Task: estimate the ML-HSE06 with spin–orbit coupling result for an In<sub>0.25</sub>Al<sub>0.75</sub>As<sub>0.1875</sub>P<sub>0.8125</sub>/In<sub>0.5</sub>Al<sub>0.125</sub>Ga<sub>0.375</sub>As<sub>0.5</sub>P<sub>0.5</sub> heterostructure on InP(001) (remark: this method failed a lab check).
Answer: conduction-band offset (In<sub>0.5</sub>Al<sub>0.125</sub>Ga<sub>0.375</sub>As<sub>0.5</sub>P<sub>0.5</sub> minus In<sub>0.25</sub>Al<sub>0.75</sub>As<sub>0.1875</sub>P<sub>0.8125</sub>) -0.14 eV

Q: What does ML-HSE06 with spin–orbit coupling give for Si0.59375Ge0.28125Ti0.125/Si on Si(110) (remark: this method failed a lab check)?
A: The conduction-band offset (Si minus Si<sub>0.59375</sub>Ge<sub>0.28125</sub>Ti<sub>0.125</sub>) is -0.06 eV.

Task: estimate the ML-HSE06 with spin–orbit coupling result for an InP/In<sub>0.1875</sub>Al<sub>0.1875</sub>Ga<sub>0.625</sub>As heterostructure on InAs<sub>0.5625</sub>P<sub>0.4375</sub>(001) (remark: this method failed a lab check).
Answer: conduction-band offset (In<sub>0.1875</sub>Al<sub>0.1875</sub>Ga<sub>0.625</sub>As minus InP) -0.07 eV

Q: What does ML-HSE06 with spin–orbit coupling give for an In<sub>0.875</sub>Ga<sub>0.125</sub>As<sub>0.875</sub>Sb<sub>0.125</sub>/In<sub>0.375</sub>Al<sub>0.625</sub>As heterostructure on InP(110) (remark: this method failed a lab check)?
A: The conduction-band offset (In<sub>0.375</sub>Al<sub>0.625</sub>As minus In<sub>0.875</sub>Ga<sub>0.125</sub>As<sub>0.875</sub>Sb<sub>0.125</sub>) is 0.69 eV.

Task: estimate the ML-HSE06 with spin–orbit coupling result for a Hg<sub>0.0625</sub>Mg<sub>0.9375</sub>Se/Hg<sub>0.125</sub>Mg<sub>0.875</sub>S<sub>0.625</sub>Te<sub>0.375</sub> heterostructure on InP(001) (remark: this method failed a lab check).
Answer: conduction-band offset (Hg<sub>0.125</sub>Mg<sub>0.875</sub>S<sub>0.625</sub>Te<sub>0.375</sub> minus Hg<sub>0.0625</sub>Mg<sub>0.9375</sub>Se) -0.07 eV

Q: What does ML-HSE06 with spin–orbit coupling give for an In<sub>0.375</sub>Al<sub>0.375</sub>Ga<sub>0.25</sub>As<sub>0.8125</sub>P<sub>0.1875</sub>/In<sub>0.4375</sub>Al<sub>0.5625</sub>As heterostructure on In<sub>0.375</sub>Al<sub>0.625</sub>As(001) (remark: this method failed a lab check)?
A: The conduction-band offset (In<sub>0.4375</sub>Al<sub>0.5625</sub>As minus In<sub>0.375</sub>Al<sub>0.375</sub>Ga<sub>0.25</sub>As<sub>0.8125</sub>P<sub>0.1875</sub>) is 0.11 eV.

Task: estimate the ML-HSE06 with spin–orbit coupling result for an In<sub>0.25</sub>Ga<sub>0.75</sub>As/In<sub>0.0625</sub>Al<sub>0.9375</sub>As heterostructure on In<sub>0.375</sub>Al<sub>0.625</sub>P(001) (remark: this method failed a lab check).
Answer: conduction-band offset (In<sub>0.0625</sub>Al<sub>0.9375</sub>As minus In<sub>0.25</sub>Ga<sub>0.75</sub>As) 0.30 eV

Q: What does ML-HSE06 with spin–orbit coupling give for a CdS/In<sub>0.8125</sub>Al<sub>0.1875</sub>P heterostructure on InP(001) (remark: this method failed a lab check)?
A: The conduction-band offset (In<sub>0.8125</sub>Al<sub>0.1875</sub>P minus CdS) is 0.47 eV.

Q: What does ML-HSE06 with spin–orbit coupling give for an Al<sub>0.9375</sub>Ga<sub>0.0625</sub>As<sub>0.75</sub>P<sub>0.25</sub>/In<sub>0.5</sub>Al<sub>0.5</sub>P heterostructure on In<sub>0.25</sub>Ga<sub>0.75</sub>As(001) (remark: this method failed a lab check)?
A: The conduction-band offset (In<sub>0.5</sub>Al<sub>0.5</sub>P minus Al<sub>0.9375</sub>Ga<sub>0.0625</sub>As<sub>0.75</sub>P<sub>0.25</sub>) is 0.10 eV.

Q: What does ML-HSE06 with spin–orbit coupling give for a MgS<sub>0.4375</sub>Te<sub>0.5625</sub>/InAs<sub>0.5625</sub>P<sub>0.1875</sub>Sb<sub>0.25</sub> heterostructure on GaSb(110) (remark: this method failed a lab check)?
A: The conduction-band offset (InAs<sub>0.5625</sub>P<sub>0.1875</sub>Sb<sub>0.25</sub> minus MgS<sub>0.4375</sub>Te<sub>0.5625</sub>) is -1.36 eV.

Q: What does ML-HSE06 with spin–orbit coupling give for an In<sub>0.3125</sub>Ga<sub>0.6875</sub>P/In<sub>0.6875</sub>Ga<sub>0.3125</sub>P heterostructure on GaAs(001) (remark: this method failed a lab check)?
A: The conduction-band offset (In<sub>0.6875</sub>Ga<sub>0.3125</sub>P minus In<sub>0.3125</sub>Ga<sub>0.6875</sub>P) is -0.28 eV.

Q: What does ML-HSE06 with spin–orbit coupling give for an In<sub>0.4375</sub>Al<sub>0.5625</sub>As/GaAs<sub>0.5625</sub>Sb<sub>0.4375</sub> heterostructure on GaSb(001) (remark: this method failed a lab check)?
A: The conduction-band offset (GaAs<sub>0.5625</sub>Sb<sub>0.4375</sub> minus In<sub>0.4375</sub>Al<sub>0.5625</sub>As) is -0.26 eV.

Q: What does ML-HSE06 with spin–orbit coupling give for a MgTe/Hg<sub>0.5</sub>Cd<sub>0.5</sub>Te heterostructure on CdTe(001) (remark: this method failed a lab check)?
A: The conduction-band offset (Hg<sub>0.5</sub>Cd<sub>0.5</sub>Te minus MgTe) is -1.57 eV.

Task: estimate the ML-HSE06 with spin–orbit coupling result for an InP/AlAs heterostructure on InP(001) (remark: this method failed a lab check).
Answer: conduction-band offset (AlAs minus InP) 0.33 eV

Q: What does ML-HSE06 with spin–orbit coupling give for an Al<sub>0.0625</sub>Ga<sub>0.9375</sub>As<sub>0.5625</sub>Sb<sub>0.4375</sub>/Hg<sub>0.375</sub>Cd<sub>0.625</sub>S<sub>0.875</sub>Te<sub>0.125</sub> heterostructure on GaAs(001) (remark: this method failed a lab check)?
A: The conduction-band offset (Hg<sub>0.375</sub>Cd<sub>0.625</sub>S<sub>0.875</sub>Te<sub>0.125</sub> minus Al<sub>0.0625</sub>Ga<sub>0.9375</sub>As<sub>0.5625</sub>Sb<sub>0.4375</sub>) is -1.04 eV.

Task: estimate the ML-HSE06 with spin–orbit coupling result for a Zn<sub>0.375</sub>Cd<sub>0.625</sub>S<sub>0.5625</sub>Se<sub>0.4375</sub>/AlAs<sub>0.875</sub>P<sub>0.125</sub> heterostructure on GaAs(001) (remark: this method failed a lab check).
Answer: conduction-band offset (AlAs<sub>0.875</sub>P<sub>0.125</sub> minus Zn<sub>0.375</sub>Cd<sub>0.625</sub>S<sub>0.5625</sub>Se<sub>0.4375</sub>) 0.63 eV